Machine-learning estimates, not calculations

[ML-predicted r²SCAN+rVV10] Ta2Se (001)/ScAlCO (01-12) stack (remark: this method failed a lab check: work of separation): interfacial work of separation = 0.5 J/m²
[ML-predicted r²SCAN+rVV10] Ta2N (11-2-1)/AlB2 (10-11) stack: interfacial work of separation = 3.5 J/m²
[ML-predicted r²SCAN+rVV10] CaNb2O4 (100)/BaSnO3 (110) stack: interfacial work of separation = 1.7 J/m²
[ML-predicted r²SCAN+rVV10] F-43m CdTe(111)A on Fm-3m Rb2O(111): interfacial work of separation = 0.8 J/m²
[ML-predicted r²SCAN+rVV10] PdTe (0001)/Sr (0001) stack: interfacial work of separation = 2.5 J/m²
[ML-predicted r²SCAN+rVV10] Pm-3n Nb3Ge(110) on P-3m1 CaZn2P2(0001) (remark: this method failed a lab check: work of separation): interfacial work of separation = 3.2 J/m²
[ML-predicted r²SCAN+rVV10] SrF2 (111)/CaWO4 (001) stack: interfacial work of separation = 0.8 J/m²
[ML-predicted r²SCAN+rVV10] Pt (110)/Ti2InN (0001) stack: interfacial work of separation = 6.3 J/m²
[ML-predicted r²SCAN+rVV10] Pm-3m RuAl(110) on P-1 Mg2V2O7(001) (remark: this method failed a lab check: work of separation): interfacial work of separation = 1.3 J/m²
[ML-predicted r²SCAN+rVV10] Im-3m K(110) on Fd-3m YIr2(100): interfacial work of separation = 1.4 J/m²
[ML-predicted r²SCAN+rVV10] SiC (110) [F-43m]/cubic GaN (110) stack: interfacial work of separation = 5.5 J/m²
[ML-predicted r²SCAN+rVV10] Ni3S2 (10-11)/HfRu (100) stack: interfacial work of separation = 3.5 J/m²
[ML-predicted r²SCAN+rVV10] TaP (001)/GaAs (110) stack (remark: this method failed a lab check: work of separation): interfacial work of separation = 3 J/m²
[ML-predicted r²SCAN+rVV10] YIr2 (111)/Ru (0001) stack: interfacial work of separation = 4 J/m²
[ML-predicted r²SCAN+rVV10] Sn-terminated Ti2SnC (0001)–Ce (111) interface (remark: this method has passed no lab check, and failed one on pairs that react): interfacial work of separation = 2.8 J/m²
[ML-predicted r²SCAN+rVV10] PtSn (10-11)/Ti4O5 (001) stack: interfacial work of separation = 2.2 J/m²
[ML-predicted r²SCAN+rVV10] VB (010)/Pt (100) stack: interfacial work of separation = 5.7 J/m²
[ML-predicted r²SCAN+rVV10] Pnma TiSi(001) on P63/mmc Hf(0001): interfacial work of separation = 3.6 J/m²
[ML-predicted r²SCAN+rVV10] NbIr (110)/NaN3 (11-20) stack (remark: this method failed a lab check: work of separation): interfacial work of separation = 1.3 J/m²
[ML-predicted r²SCAN+rVV10] PdCoO2 (01-12)/LuIr2 (110) stack: interfacial work of separation = 2.8 J/m²
[ML-predicted r²SCAN+rVV10] Al (111)/Au (100) stack: interfacial work of separation = 2.8 J/m²
[ML-predicted r²SCAN+rVV10] PtCoO2 (01-12)/AlAs (110) stack (remark: this method failed a lab check: work of separation): interfacial work of separation = 1.3 J/m²
[ML-predicted r²SCAN+rVV10] Ti3AlC (110)/ferroelectric orthorhombic HfO2 (110) stack (remark: this method failed a lab check: work of separation): interfacial work of separation = 3 J/m²
[ML-predicted r²SCAN+rVV10] I4/mmm Y2BiO2(001) on R-3m RbLaO2(10-14) (remark: this method failed a lab check: work of separation): interfacial work of separation = 0.9 J/m²